Estimates, from a fitted model

For each compound: ML-estimated atomic volume Ω [Å³]; ML-estimated thermal conductivity [W/(m K)]; ML-estimated shear modulus G [GPa]
PrB3C15N9F15, 15.00 2.32 5.6
Tl2S4GePd (P2_1/c, no. 14), 24.6 0.91 11.6
HgBC4O8, 13.68 1.92 10.1
YSbO4 (P-1, no. 2), 12.63 5.3 68
MnAs2Ag4S4F24, 15.26 0.54 7.7
SiB2O3Se2, 18.99 6.8 14.3
Ti2CaAs2O10 (P2_1/c, no. 14), 12.64 2.57 50
Co3Ta4N6O24, 12.64 1.93 27.4